Estimated by a model fitted to DFT

MgSiN₂(010)/RhF₃(011̄2) junction / ML-r2SCAN+rVV10 / separation work 2.71 J m-2
Fm-3m LaSe(100) on Pm-3m YPt3(100) / ML-r2SCAN+rVV10 / separation work 3.46 J m-2
P63/mmc Lu(10-11) on P-3m1 Pr2O3(0001) / ML-r2SCAN+rVV10 (remark: this method failed a lab check: work of separation) / separation work 1.9 J m-2
Ti₃AlN(110)/tetragonal BaTiO₃(110) junction / ML-r2SCAN+rVV10 (remark: this method failed a lab check: work of separation) / separation work 2.94 J m-2
Ag(111)/IrGe(001) junction / ML-r2SCAN+rVV10 / separation work 2.05 J m-2
Pm-3n W(111) on Pm-3m CoGa(111) / ML-r2SCAN+rVV10 / separation work 6.46 J m-2
Pnma SrRuO3(100) on I4/m Hf5Te4(110) / ML-r2SCAN+rVV10 / separation work 1.84 J m-2
InPO₄(011)/cubic ZnS(100) junction / ML-r2SCAN+rVV10 / separation work 1.44 J m-2
BaPd(010)/Ta₃AlC₂(0001) junction / ML-r2SCAN+rVV10 / separation work 1.44 J m-2
TaS₂(0001)/LaLuO₃(001) junction / ML-r2SCAN+rVV10 (remark: this method failed a lab check: work of separation) / separation work 0.82 J m-2
ThTe(110)/Mg₃Sb₂(0001) junction / ML-r2SCAN+rVV10 (remark: this method failed a lab check: work of separation) / separation work 1.24 J m-2
K₂Se₃(110)/MgF₂(110) junction / ML-r2SCAN+rVV10 / separation work 0.47 J m-2
I4/mmm TiH2(101) on Pnma IrSi(011) / ML-r2SCAN+rVV10 / separation work 2.34 J m-2
SrSn(010)/Ca₂GeO₄(100) junction / ML-r2SCAN+rVV10 (remark: this method failed a lab check: work of separation) / separation work 1.02 J m-2
Zr₅Ge₃(101̄0)/LaZn₅(101̄0) junction / ML-r2SCAN+rVV10 / separation work 3.06 J m-2
NbPd₃(112)/hexagonal Co(0001) junction / ML-r2SCAN+rVV10 / separation work 3.98 J m-2
Im-3m Fe(110) on I4/mcm Fe2B(101) / ML-r2SCAN+rVV10 / separation work 4.37 J m-2
MgH₂(100)/MgTe(101̄0) junction / ML-r2SCAN+rVV10 / separation work 0.39 J m-2
InGaP₂(112) [zincblende (110)]/BiFeO₃(112̄0) junction / ML-r2SCAN+rVV10 / separation work 1.64 J m-2
NbIr(100)/GeS(100) junction / ML-r2SCAN+rVV10 (remark: this method failed a lab check: work of separation) / separation work 3.17 J m-2
Zr₂Ni(110)/Cs(100) junction / ML-r2SCAN+rVV10 / separation work 0.81 J m-2
Sr₂Ru₃O₁₀(100)/ZrRh₃(110) junction / ML-r2SCAN+rVV10 / separation work 3.45 J m-2
AlAs(111)B/Nd₂O₂S(0001) junction / ML-r2SCAN+rVV10 / separation work 1.39 J m-2
PrPt₂(110)/ThCl₄(100) junction / ML-r2SCAN+rVV10 (remark: this method failed a lab check: work of separation) / separation work 0.91 J m-2
KF(100)/BeS(110) junction / ML-r2SCAN+rVV10 / separation work 0.26 J m-2
P63/mmc Hf(0001) on Pnma Ni2Si(101) / ML-r2SCAN+rVV10 / separation work 4.61 J m-2
LaCuO₃(101̄4)/SiTe₂(011̄1) junction / ML-r2SCAN+rVV10 / separation work 1.44 J m-2
VB(010)/CuBSe₂(110) junction / ML-r2SCAN+rVV10 (remark: this method failed a lab check: work of separation) / separation work 2.72 J m-2
Re(0001)/NbB(010) (CrB structure) / ML-r2SCAN+rVV10 (remark: this method has passed no lab check, and failed one on pairs that react) / ideal work of separation (W_sep) 4.85 J m-2
P6222 NbGe2(10-10) on Cc Ga2Se3(010) / ML-r2SCAN+rVV10 (remark: this method failed a lab check: work of separation) / separation work 1.44 J m-2
Ba₃TiS₅(001)/CsCl(110) junction / ML-r2SCAN+rVV10 / separation work 0.46 J m-2
P21/m HfTe3(001) on P63/mmc MgMoN2(0001) / ML-r2SCAN+rVV10 (remark: this method failed a lab check: work of separation) / separation work 1.37 J m-2